Crystal, Theory, Remark, Result
"β-(Al0.375Ga0.625)2O3/β-AlIn0.5Ga0.5O3 interface, coherently strained to (−201)-oriented β-Ga2O3", an ML model of a dielectric-dependent hybrid with spin–orbit coupling, this method failed a lab check, valence band step from β-AlIn0.5Ga0.5O3 to β-Al0.75Ga1.25O3 -0.3 eV
"β-(In0.25Ga0.75)2O3/β-Ga2O3 interface, coherently strained to (−201)-oriented β-In0.25Ga1.75O3", an ML model of a dielectric-dependent hybrid with spin–orbit coupling, this method failed a lab check, valence band step from β-Ga2O3 to β-In0.5Ga1.5O3 0.2 eV
"SrSn0.25Ti0.75O3/YInO3 interface, coherently strained to (001)-oriented KTa0.5Nb0.5O3", an ML model of a dielectric-dependent hybrid with spin–orbit coupling, this method failed a lab check, valence band step from YInO3 to SrSn0.25Ti0.75O3 -0.1 eV
Ba0.5Pb0.5TiO3/AgSbO3 on LaScO3(001), an ML model of a dielectric-dependent hybrid with spin–orbit coupling, this method failed a lab check, valence band step from AgSbO3 to Ba0.5Pb0.5TiO3 0.1 eV